At the ML-DFT-r2SCAN level, a VNi$_3$ contact on GaN(10$\bar{1}$0) shows a γ$_{int}$ of 1.76 J/m2.

According to ML-DFT-r2SCAN, a-Si$_{0.63}$La$_{0.16}$Na$_{0.11}$Ca$_{0.1}$O$_{1.655}$ (remark: a learned potential made the glass) has a static dielectric constant of 8.2.

According to ML-DFT-r2SCAN, Li and Ga on each other's sites in Mo6LiGa2 (space group P-62m) (charge: 0) has a ΔE for site exchange of a nearby atom pair of 0.64 eV.

At the ML-r²SCAN+rVV10 level, a-Sb$_{0.44}$Se$_{0.56}$ (remark: a learned potential made the glass) shows a modulus of elasticity in tension of 19.6 GPa.

According to ML-DFT-r2SCAN, the (311) surface plane of intermetallic AlRuPd$_4$ (space group Cmmm) has a vacuum work function of 4.89 eV.

At the ML-r²SCAN with HSE06 band edges level, Sn substituting for Sb in zirconium platinum gallium antimonide (Zr$_2$Pt$_2$GaSb) (space group I$\bar{4}$2d) (under the most favorable growth conditions for the defect) (remark: further charges may be stable) shows a midgap formation energy of -0.14 eV.

According to ML-r²SCAN+rVV10, CuAlO$_2$(01$\bar{1}$2) (delafossite type) with a V(110) overlayer (remark: this method failed a lab check) has a work of separation W$_{sep}$ of 2.62 J/m2.

At the ML-r²SCAN+rVV10 with HSE06 band edges level, the Chevrel-phase Mo$_3$Te$_4$(10$\bar{1}$1)/monoclinic ScNbO$_4$(010) interface (remark: this method failed a lab check) shows a Schottky barrier height for electrons of 1.92 eV.

According to ML-r²SCAN with HSE06 band edges, an Y contact on CdZnTe$_2$(110) (remark: this method failed a lab check) has a Schottky barrier height for electrons of 0.14 eV.

According to ML-r²SCAN with HSE06 band edges, a Ni contact on Ge(001) (remark: this method failed a lab check) has a Schottky barrier height for electrons of 0.59 eV.

According to ML-DFT-HSE06, BaNOY (space group Pca2$_1$) has a high-frequency relative permittivity of 4.33.

At the ML-DFT-r2SCAN level, intermetallic Ba$_2$Ir$_2$Sn (space group Fdd2) shows a bulk modulus B$_0$ of 67 GPa.

According to ML-r²SCAN with HSE06's shift, amorphous Al55Zr25La20 oxide (remark: a learned potential made the glass; this method failed a lab check) has a predicted E$_g$ (Tauc) of 5.60 eV.

At the ML model of the study of a defect (r²SCAN+rVV10, against HSE06's band edges) level, interstitial O in AgGaTeSe (space group I212121) (remark: further charges may be stable) shows a ΔH$_f$ of the defect at E$_F$ = E$_{VBM}$ + E$_g$/2 in its most favorable growth limit of 1.66 eV.

According to ML-DFT-r2SCAN, NbRh on β-Ga2O3(100) has a γ$_{int}$ of -0.21 J/m2.

At the ML-r²SCAN+rVV10 with HSE06 band edges level, Pnma Ca2SiO4(010) on F-43m NbRuSb(110) shows a valence band offset E$_v$(Ca$_2$SiO$_4$) − E$_v$(NbRuSb) of -3.70 eV.